* Al₄GaP₅ (Cmc2₁), magnesium substituting for gallium, in the growth that favours it most: ML-r2SCAN with HSE06 band edges (remark: further charges may be stable) formation energy with the Fermi level at midgap 0.51 eV